# Predictions of a model fitted to DFT

When Mn₂Be₆TePd₂ [R3̄m, No. 166] is calculated with ML-r2SCAN meta-GGA, the unscreened plasma energy of the conduction electrons is 3.39 eV. When YAuSi2 [P21/m] is calculated with ML-r2SCAN meta-GGA, the unscreened plasma energy of the conduction electrons is 3.01 eV. We ran ML-r²SCAN+rVV10 on CaInSr₂As₄ [P2/m, No. 10] and found that its unscreened plasma energy of the conduction electrons is 3.09 eV. When Hf₂MgAl₆Re₂Ni₉B₂ [P4/mmm, No. 123] is calculated with ML-r2SCAN meta-GGA, the unscreened plasma energy of the conduction electrons is 3.47 eV. We ran ML-r2SCAN meta-GGA on Hf₄AuScC₂ [P6̄m2, No. 187] and found that its unscreened plasma energy of the conduction electrons is 3.23 eV. When LaIr2SnGe [P4/nmm] is calculated with ML-r2SCAN meta-GGA, the unscreened plasma energy of the conduction electrons is 3.70 eV. We ran ML-r2SCAN meta-GGA on BaPtGa₉ [P6₃/mmc, No. 194] and found that its unscreened plasma energy of the conduction electrons is 4.24 eV. When Ni2IrSe6 [C2/m] is calculated with ML-r²SCAN+rVV10, the unscreened plasma energy of the conduction electrons is 2.96 eV. When ScPtCuAl [F4̄3m, No. 216] is calculated with ML-r2SCAN meta-GGA, the unscreened plasma energy of the conduction electrons is 5.32 eV. When BaScSnGa [P4mm, No. 99] is calculated with ML-r2SCAN meta-GGA, the unscreened plasma energy of the conduction electrons is 3.40 eV. When Sc₃Ag [Imma, No. 74] is calculated with ML-r2SCAN meta-GGA, the unscreened plasma energy of the conduction electrons is 1.59 eV. When Sc6TeSe3 [P21/m] is calculated with ML-r²SCAN+rVV10, the unscreened plasma energy of the conduction electrons is 1.71 eV. We ran ML-r2SCAN meta-GGA on CaMgPt₂Zn [I4̄m2, No. 119] and found that its unscreened plasma energy of the conduction electrons is 5.12 eV. When Ca₂Fe₇Co₃GePt [P1, No. 1] is calculated with ML-r2SCAN meta-GGA, the unscreened plasma energy of the conduction electrons is 3.29 eV. When Ni₂InP [P6₃/mmc, No. 194] is calculated with ML-r2SCAN meta-GGA, the unscreened plasma energy of the conduction electrons is 5.10 eV. We ran ML-r2SCAN meta-GGA on FeRuRhIr [Pmmm] and found that its unscreened plasma energy of the conduction electrons is 4.34 eV.